At the ML-r2SCAN+U+rVV10 level, Ga3In2O6N [Imm2] shows a bulk elastic modulus of 172 GPa.
At the ML-r²SCAN level, GaZnCaSi5As2 [P-3m1] shows a ΔHf of -0.34 eV atom⁻¹.
According to ML-GW (G0W0 from r2SCAN), SnZn2O4 [C2/m] has an estimated bandgap energy of 3.57 eV.
At the ML-r²SCAN level, Ru on CdS(0001) shows a specific interfacial energy of 1.20 J m-2.
According to ML-r²SCAN, Zr–O–N glass (34.6 at.% Zr, 57.5 at.% O and 7.8 at.% N) (remark: a learned potential made the glass) has a zero-frequency dielectric constant of 25.7.
According to ML-r2SCAN+rVV10, Nb2NaKTe4 [P-3m1] has an effective mass of electrons of 0.61 m_0.
According to ML-r2SCAN with HSE06's shift, Zr–Al–O–N glass (28.6 at.% Zr, 8.1 at.% Al, 51.3 at.% O and 12 at.% N) (remark: a learned potential made the glass; this method failed a lab check) has an estimated E_Tauc of 3.79 eV.
According to ML-r2SCAN+rVV10, SnS glass (atomic ratio Sn:S = 31:69) (remark: a learned potential made the glass) has a ΔEf of -0.27 eV atom⁻¹.
At the ML-r2SCANh level, Cu3AgO4 [P42/m] shows a low-frequency dielectric constant of 11.6.
According to ML-r2SCAN+D3, GaAsTe glass (atomic ratio Ga:As:Te = 49:25:26) (remark: a learned potential made the glass) has a formation energy E_f of -0.27 eV atom⁻¹.
According to ML-r2SCAN+rVV10, Te3As3HIrS11 [P2/c] has an elastic shear modulus of 11.9 GPa.
At the ML-r²SCAN level, NaTi3N4 [R-3m] shows an elastic shear modulus of 133 GPa.
According to ML-r2SCAN+U, Ni2Fe2NbMn3O12 [P-1] has a hole effective mass mp* of 4.2 m_0.
At the ML-HSE06 + spin-orbit coupling level, In0.4375Ga0.5625Sb/In0.4375Al0.5625Sb on In0.25Al0.75Sb(001) (remark: this method failed a lab check) shows a conduction-band offset (In0.4375Al0.5625Sb minus In0.4375Ga0.5625Sb) of 0.66 eV.
At the ML-r2SCAN+rVV10 level, amorphous H48C22B14N16 at 1.889 g/cm³ (remark: a learned potential made the glass) shows a modulus of elasticity of 116 GPa.
According to ML-r²SCAN, IrZr on a-Al2O3 (remark: a learned potential made the glass) has an unrelaxed W_sep of 2.96 J m-2.
According to ML-RPBE, the (100) face of Ga3AgSr2 [Pmm2] has an energy of adsorption of OOH (GGA-RPBE) of 1.74 eV.
According to ML-r2SCAN+rVV10, Fm-3m LaSb(100) on P21/m ZrSe3(001) (remark: this method failed a lab check) has a work per unit area to separate the interface into two free surfaces of 0.59 J m-2.
At the ML-HSE06 + spin-orbit coupling level, the GaAs/AlGaSb (87.5% Al) heterojunction, strained to GaSb (001) (remark: this method failed a lab check) shows a conduction-band offset (Al0.875Ga0.125Sb minus GaAs) of 1.21 eV.
According to ML-HSE06 + spin-orbit coupling, Si0.6875Ge0.21875Sn0.09375/Si0.03125Ge0.96875 on AlAs0.25P0.75(110) (remark: this method failed a lab check) has a conduction-band offset (Si0.03125Ge0.96875 minus Si0.6875Ge0.21875Sn0.09375) of 0.27 eV.
At the ML-r2SCAN+U level, a neutral Li monovacancy in V3Ti5Li4O16 [P2/m] (under lithium-rich conditions) shows a formation energy E_f of 2.38 eV.
At the ML-r2SCAN+rVV10 level, Co(0001) on Si-ended Mo5Si3(110) (W5Si3 structure) (remark: this method failed a lab check) shows a reversible work per unit area to separate the interface into two free surfaces of 3.77 J m-2.
At the ML-r²SCAN level, the (001) surface of NaCd4P3 [I-4m2] shows a surface formation energy of 0.44 J m-2.
According to ML-r²SCAN, Zr3DyN2 [P2/m] has an elastic shear modulus of 75 GPa.
According to ML-HSE, the (02-21) surface of LiCeTcF7 [R3] (from the bulk band edges) has an IP of 7.06 eV.
At the ML-r2SCAN+rVV10 and PBEsol+U level, Si16S31 [P1] shows a low-frequency dielectric constant of 6.50.
At the ML-r²SCAN level, amorphous SiO2/HfO2 with a mixed-oxide dipole layer (75% Li, 25% P) (remark: a learned potential made the glass; this method failed a lab check; the HfO2 is largely crystalline) shows a ΔVth of -0.783 V.
According to ML-r2SCAN+rVV10, BTe [P-3m1] has an elastic shear modulus of 31.9 GPa.
According to ML-r²SCAN, Mg2FeSbO6 [R3] (at 300 K) has a phonon thermal conductivity of the isotopically pure crystal of 11.9 W m⁻¹ K⁻¹.
According to ML-r²SCAN, W2Mo3ThO12 [P-1] has a low-frequency dielectric constant of 20.7.
According to ML-HSE06 + spin-orbit coupling, the InAlAs (43.75% In)/Cd0.3125Mg0.6875S0.0625Se0.9375 heterojunction, strained to Hg0.3125Mg0.6875S (001) (remark: this method failed a lab check) has a conduction-band offset (Cd0.3125Mg0.6875S0.0625Se0.9375 minus In0.4375Al0.5625As) of -0.22 eV.
According to ML-r2SCAN+rVV10, SnGe3Se4 [Pnn2] has a bulk elastic modulus of 29.4 GPa.